Task: estimate the ML-r2SCAN result for Ti<sub>3</sub>BeSi<sub>3</sub>Ge (Immm, #71).
Answer: mean linear thermal expansion at 300 K 9.5 ppm/K

Task: estimate the ML-r²SCAN+rVV10 with HSE06 band edges result for the interface between Hf(0001) and MgWO<sub>4</sub>(−111).
Answer: electron barrier 0.64 eV

Q: What does ML-r²SCAN+U and HSE06 give for chromium metaphosphate (CrP<sub>3</sub>O<sub>9</sub>) (P-6c2, #188)?
A: The electronic permittivity is 2.54.

Task: estimate the ML-r2SCAN result for the DyFeB<sub>4</sub>(103) surface (P4/mmm, #123).
Answer: work function 4.01 eV

Q: What does ML-r2SCAN give for HfO<sub>2</sub>-ZrO<sub>2</sub>-Al<sub>2</sub>O<sub>3</sub>-SiO<sub>2</sub> glass (30.4 mol% ZrO<sub>2</sub>, 12 mol% SiO<sub>2</sub> and 8.7 mol% Al<sub>2</sub>O<sub>3</sub>, balance HfO<sub>2</sub>) (remark: a learned potential made the glass)?
A: The static dielectric constant is 16.6.

Q: What does ML-GW (G0W0 from HSE06) give for In<sub>2</sub>AlCrSe<sub>6</sub> (C2/c, #15)?
A: The predicted band gap is 1.69 eV.

Task: estimate the ML-r2SCAN result for Zn<sub>3</sub>Hf/amorphous HfSiO<sub>4</sub> (remark: a learned potential made the glass; this method failed a lab check).
Answer: effective work function 3.99 eV

Q: What does ML-r2SCAN give for largely disordered BeW/amorphous HfO<sub>2</sub> (remark: a learned potential made the glass)?
A: The unrelaxed work of separation is 3.27 J/m².

Task: estimate the ML-r2SCAN result for a neutral Sc vacancy in RbScSnO4 (P-1) (Sc-rich).
Answer: defect formation energy 13.84 eV

Q: What does ML-HSE06 give for Ca3TiN3 (R-3)?
A: The predicted band gap is 0.68 eV.

Task: estimate the ML-r²SCAN with HSE06 band edges result for N on O's site in Ca4LaO(BO3)3 (Cm) (remark: further charges may be stable).
Answer: transition level above valence band (0/-1) 2.58 eV

Q: What does ML-r²SCAN with HSE06 band edges give for Mg on Ga's site in GaAlN2 (I-42d) (remark: further charges may be stable)?
A: The transition level above valence band (0/-1) is 0.79 eV.

Task: estimate the ML-r2SCAN result for Y<sub>5</sub>Ta<sub>3</sub>S (P6<sub>3</sub>/mcm, #193).
Answer: phonon-limited resistivity at 300 K 190 μΩ cm

Task: estimate the ML-HSE06 result for Au<sub>7</sub>BiPt<sub>4</sub> (P-3m1, #164).
Answer: predicted band gap 0.00 eV

Task: estimate the ML-r2SCAN result for Li7Ca2SiPt2 (P-3m1).
Answer: shear modulus 17.5 GPa

Q: What does ML-r2SCAN give for BaRhGe (Pnma, #62)?
A: The phonon-limited resistivity at 300 K is 102 μΩ cm.

Task: estimate the ML model of a learned potential result for Si<sub>0.54</sub>Al<sub>0.46</sub>O<sub>0.92</sub>N<sub>0.57</sub> glass.
Answer: density 2.80 g/cm³

Q: What does ML-r²SCAN+rVV10 with HSE06 band edges give for the interface between Cd(0001) and LaInO<sub>3</sub>(001)?
A: The electron barrier is 1.46 eV.

Task: estimate the ML-r²SCAN+rVV10 result for the 1L TiS<sub>3</sub>/Al(111) interface.
Answer: unrelaxed work of separation 1.41 J/m²

Task: estimate the ML-r2SCAN result for LuGa<sub>3</sub>(YO<sub>3</sub>)<sub>4</sub> (R32, #155) (temp. 300 K).
Answer: isotopically pure lattice thermal conductivity 2.78 W/(m K)

Q: What does ML-r²SCAN with HSE06 band edges give for the YPd<sub>3</sub>/GaN(10-10) interface (remark: this method failed a lab check)?
A: The electron barrier is 1.05 eV.

Q: What does ML-r2SCAN give for La<sub>6</sub>Fe<sub>2</sub>S (Immm, #71)?
A: The energy of formation is -0.35 eV/atom.

Task: estimate the ML-r2SCAN result for VCr<sub>3</sub>Al (Cm, #8).
Answer: energy of formation -0.07 eV/atom

Q: What does ML-r²SCAN+rVV10 give for bilayer Nb2AlF12 (remark: this method failed a lab check)?
A: The work of separation is 0.311 J/m².